Machine-learning estimates, not calculations

| Compound | Space group | System | Method | Remark | Result |
|---|---|---|---|---|---|
| beta-Ga2O3 | C2/m | Ga on O's site next to P on O's site | estimated HSE06 | shallow levels aren't counted | E_CBM - E(0/+2) 1.39 eV |
| monoclinic zirconium oxide | - | N–C complex (N_i–C_O) | surrogate HSE06 | shallow levels aren't counted | E_CBM - E(+3/+5) 3.08 eV |
| CaF2 | Fm-3m | B on Ca's site next to Zn on Ca's site | ML-HSE06 | shallow levels aren't counted | E_CBM - E(-1/+1) 2.41 eV |
| C | Fd-3m | Bi on C's site next to P on C's site | ML-HSE06 | shallow levels aren't counted | E_CBM - E(0/+1) 3.17 eV |
| rutile stannic oxide | - | vacancy–Ge complex (VO–GeSn) | ML-estimated HSE06 | shallow levels aren't counted | E_CBM - E(0/+2) 0.38 eV |
| diamond cubic Si | Fd-3m | P on Si's site next to interstitial Li | ML-estimated HSE06 | shallow levels aren't counted | E_CBM - E(0/+2) 0.27 eV |
| zircon-type hafnium orthosilicate | - | Hf–Ga complex (Hf_i–Ga_Si) | ML-predicted HSE06 | shallow levels aren't counted | E_CBM - E(-1/+1) 1.49 eV |
| IGZO (InGaZnO4) | P2/m, monoclinic | Ca–Ag complex (CaGa–AgIn), compositionally ordered alloy | ML-predicted HSE06 | shallow levels aren't counted | E_CBM - E(-3/-2) 1.14 eV |
| zincblende zinc(II) sulfide | F-43m, cubic | S–Ga complex (S_i–Ga_S) | surrogate HSE06 | shallow levels aren't counted | E_CBM - E(+1/+2) 2.94 eV |
| wurtzite beryllia | - | Zr–Ga complex (ZrBe–GaBe) | ML-HSE06 | shallow levels aren't counted | E_CBM - E(+2/+3) 4.48 eV |
| m-hafnium dioxide | - | N–Y complex (N_i–Y_Hf) | estimated HSE06 | shallow levels aren't counted | E_CBM - E(+2/+3) 5.58 eV |
| wurtzite aluminum nitride | P63mc, hexagonal | Ga–Cl complex (GaN–ClN) | estimated HSE06 | shallow levels aren't counted | E_CBM - E(+2/+3) 4.23 eV |
| cubic scandium(III) oxide | Ia-3, cubic | vacancy–B complex (VSc–BSc) | surrogate HSE06 | shallow levels aren't counted | E_CBM - E(-1/0) 3.86 eV |
| low quartz (silicon dioxide) | - | K–vacancy complex (K_i–V_Si) | ML-HSE06 | shallow levels aren't counted | E_CBM - E(0/+1) 5.73 eV |
| wurtzite GaN | P63mc | Sr on Ga's site next to interstitial H | ML-estimated HSE06 | shallow levels aren't counted | E_CBM - E(0/+1) 2.99 eV |
| cubic aluminum arsenide | - | Mn–Cu complex (Mn_i–Cu_i) | estimated HSE06 | shallow levels aren't counted | E_CBM - E(+1/+2) 0.99 eV |
| c-indium sesquioxide | - | Si–F complex (SiO–FO) | ML-estimated HSE06 | shallow levels aren't counted | E_CBM - E(+5/+7) 1.59 eV |
| zincblende gallium(III) arsenide | - | Zr–Ba complex (ZrGa–BaGa) | ML-HSE06 | shallow levels aren't counted | E_CBM - E(0/+1) 1.21 eV |
| 4H-silicon carbide | - | Cl–C complex (Cl_i–C_Si) | estimated HSE06 | shallow levels aren't counted | E_CBM - E(-1/+1) 0.44 eV |
| dicopper oxide (Cu2O) | Pn-3m, cubic | Si–C complex (SiCu–CCu) | estimated HSE06 | shallow levels aren't counted | E_CBM - E(0/+1) 1.1 eV |
| alpha-aluminium oxide | R-3c, rhombohedral | P–F complex (PAl–FO) | ML-HSE06 | shallow levels aren't counted | E_CBM - E(-3/-1) 1.35 eV |
| zinc-blende InP | F-43m | F on P's site next to Sn on In's site | ML-HSE06 | shallow levels aren't counted | E_CBM - E(-1/0) 0.03 eV |
| magnesia (MgO) | Fm-3m, cubic | Se–Ga complex (SeO–GaMg) | ML-estimated HSE06 | shallow levels aren't counted | E_CBM - E(+1/+2) 6.07 eV |
| beta-Si3N4 | P63/m | La on Si's site next to a vacancy of N | ML-estimated HSE06 | shallow levels aren't counted | E_CBM - E(-2/-1) 1.82 eV |